Machine-learning estimates, not calculations

{"formula": "rock-salt MgO", "case": "nearest-neighbour pair of one Ti atom in place of a host Mg atom and the Sn-on-Mg substitution", "xc": "ML-estimated HSE06", "stabilization energy of the pair in Sn_Mg(+1) + Ti_Mg(+1) → Sn_Mg–Ti_Mg(+2) [eV]": -0.01}
{"formula": "bixbyite Y2O3", "case": "vacancy of O next to interstitial Be", "xc": "estimated HSE06", "binding energy with the Fermi level at mid-gap [eV]": -0.57}
{"formula": "Hf0.5Zr0.5O2 in hafnia's polar orthorhombic form, with Hf and Zr in alternate (001) planes", "case": "Sb on the Hf sublattice as a nearest neighbour of substitutional In on the Hf site", "xc": "ML-HSE06", "binding energy (positive if they attract) (In_Hf(0) + Sb_Hf(+1) → In_Hf–Sb_Hf(+1)) [eV]": 0.11}
{"formula": "crystalline InGaZnO4, with Ga and Zn ordered in rows", "case": "Sc replacing a Zn atom beside a F atom occupying an O site", "xc": "ML-estimated HSE06", "fixed-charge binding energy for F_O(+1) + Sc_Zn(+1) → F_O–Sc_Zn(+2) [eV]": -0.34}